A fitted model's guesses for known or invented materials (not calculations):

With ML-r²SCAN with HSE06 band edges, we obtain for the CaGe/InP(100) interface (remark: this method failed a lab check) an electron barrier of 0.0 eV.
With ML-r²SCAN+rVV10, we obtain for the (310) face of NbTe4 in P4/mcc a surface energy of 0.3 J/m².